Estimated by a model fitted to DFT

Crystal	Space group	System	Theory	Result
β-Si3N4	-	germanium in place of one silicon atom next to a P_Si substitution	ML-predicted HSE06	binding energy (positive if they attract) (Fermi level at mid-gap) 0.05 eV
Si-I	-	substitutional Ag on the Si sublattice paired with N at a Si site	ML-HSE06	complex binding energy for total charge +1 1.61 eV
4H-SiC	-	nearest-neighbor pair of Ti at a Si site and Lu on the Si site	surrogate HSE06	association energy for Lu_Si(-1) + Ti_Si(0) → Lu_Si–Ti_Si(-1) 0.14 eV
monoclinic HfO2	-	one Cu atom in an interstitial position with the K interstitial as its nearest neighbour	ML-HSE06	binding energy (positive if they attract) (between neutral defects) 1.47 eV
2H-WSe2	P63/mmc	Sn at a W site beside Ga on the W site	surrogate HSE06	charge-neutral pair binding energy 0.35 eV
monoclinic ZrO2	-	1NN complex of W occupying one Zr site with B substituting for Zr	estimated HSE06	defect-pair binding energy for B_Zr(-1) + W_Zr(-1) → B_Zr–W_Zr(-2) 0.18 eV
zinc-blende GaAs	F-43m	complex of a single Cd atom replacing Ga and Cu at a site normally held by Ga at nearest-neighbour separation	estimated HSE06	E_B (neutral) 0.19 eV
bulk hexagonal BN	-	C on N's site next to Se on N's site	surrogate HSE06	complex binding energy with E_F at mid-gap 1.25 eV
β-Ga2O3	-	molybdenum atom occupying a gallium site next to an O_i interstitial	ML-estimated HSE06	binding energy evaluated at mid-gap 0.98 eV
zinc-blende ZnS	F-43m	P substituting for Zn adjacent to Ti occupying one Zn site	ML-HSE06	binding energy (positive if they attract) (P_Zn(+1) + Ti_Zn(+1) → P_Zn–Ti_Zn(+2)) -0.18 eV
wurtzite AlN	-	As on N's site next to Mg on Al's site	ML-estimated HSE06	charge-conserving binding energy for As_N(0) + Mg_Al(-1) → As_N–Mg_Al(-1) -0.12 eV
bixbyite In2O3	-	Mg_In-Y_In pair	surrogate HSE06	pair binding energy (Mg_In(0) + Y_In(0) → Mg_In–Y_In(0)) 0.1 eV
rutile GeO2	-	Fe substituting for Ge and the F_O substitutional defect on neighbouring sites	surrogate HSE06	binding energy (positive if they attract) (Fermi level at the valence band's top) -0.35 eV
fluorite CeO2	-	F on O's site next to P on O's site	ML-predicted HSE06	fixed-charge binding energy (q = +4) -0.11 eV
diamond	-	Cl_i-Ni_i complex	estimated HSE06	E_B (neutral) 1.85 eV
wurtzite GaN	-	Cu interstitial paired with an O_i interstitial	surrogate HSE06	pair binding energy at total charge +2 0.57 eV
α-Al2O3	-	nearest-neighbor pair of I on the O site and C at an Al site	surrogate HSE06	binding energy (positive if they attract) (Fermi level at the valence band's top) 0.33 eV
HfZrO4	Pc	nearest-neighbor pair of a missing hafnium atom and a germanium atom occupying a zirconium site, an ordered alloy	ML-predicted HSE06	reaction energy gain for Ge_Zr(0) + v_Hf(-2) → Ge_Zr–v_Hf(-2) 0.63 eV
bixbyite Y2O3	-	nearest-neighbour configuration of one Cl atom in an interstitial position and an interstitial Fe atom	surrogate HSE06	binding energy (positive if they attract) (Cl_i(-1) + Fe_i(+1) → Cl_i–Fe_i(0)) 0.66 eV
wurtzite BeO	P63mc	B_Be-Ti_Be complex	surrogate HSE06	binding energy at E_F = the valence band's top -1.26 eV
alpha-quartz SiO2	P3221	Zr on Si's site next to interstitial Fe	surrogate HSE06	binding energy with pair and constituents neutral 0.5 eV
zinc-blende InP	-	complex of La replacing an In atom and S at a P site	ML-HSE06	energy gain upon La_In(0) + S_P(+1) → La_In–S_P(+1) 0.15 eV
crystalline InGaZnO4, with Ga and Zn ordered in rows	-	substitutional Al on the Zn sublattice next to Te at an O site	surrogate HSE06	binding energy associated with Al_Zn(+1) + Te_O(+4) → Al_Zn–Te_O(+5) -1.37 eV
cubic BAs	-	O_As-O_As pair	ML-predicted HSE06	defect-pair binding energy for O_As(+1) + O_As(+1) → O_As–O_As(+2) 0.28 eV